Estimates, from a fitted model

# ML-estimated characteristic Debye temperature [K]; ML-estimated bulk modulus B [GPa]; ML-estimated atomic volume [Å³]
Sn6Ti6Tm = 359 105 20
Zr5CsSb3 [#193] = 228 67 25
Pt2BaSb2 [#11] = 181 88 24
LuGePd2 = 237 134 17.0
CeCu2Si0.7Ge1.3 = 325 103 17.2
AlTaMnC = 466 182 12.6
NiPd2P2 = 290 160 13.4
Zn2MnEu2As2O2 = 246 67 17.8
Pt2Ce = 223 159 19.3
MnTi2B2 = 779 207 10.7
Bi2Rh3.5O0.08S1.92 = 196 108 18.6
SrCd3 = 203 39.2 26
Pd4Sn2Al3La5 = 228 75 24
Mo0.94Co0.06 = 441 269 15.3
SrPd2Pb = 173 59 23
Ga0.92Si0.08AlTm = 323 84 19.9
Tm4Te3S4 = 206 55 27
Bi2AgEr6 = 174 60 27
Co4Ir [#194] = 391 215 11.8
ZrSc3Sb5 = 288 77 23
TaSe1.07O0.93 = 216 63 17.7
Ba0.92Ni4Sb10.12Sn1.88 = 253 77 24
ErSi2Pd5 = 287 159 15.5
AlGe3I9 = 116 13.1 39
Ir4Cu3NaN12 = 354 149 11.2
NdRu2P2 = 360 110 16.4
Ru2Te = 252 151 16.8
Al2Ni3Ge6O18 = 547 146 11.4
Bi0.02InSb0.98 = 204 47.2 34
RhGaLa = 206 87 21
InPH12C3 = 245 9.7 10.7
SrKAsS4 = 219 22.7 27